Predictions of a model fitted to DFT for possibly hypothetical materials:

Calculations on Ba substituting for Sr in PdSrS2 (P6mm) with ML-HSE06 hybrid DFT (remark: further charges may be stable) yield a (+1/0) thermodynamic transition level above the valence band edge of 0.02 eV.

With ML-r²SCAN with hybrid band edges, we obtain for amorphous PbxSi1−xO2 (x = 0.8)/4H-SiC (remark: a learned potential made the glass; this method failed a lab check) a conduction-band offset ΔEc (Pb0.8Si0.2O2 relative to 4H-SiC) of -0.41 eV.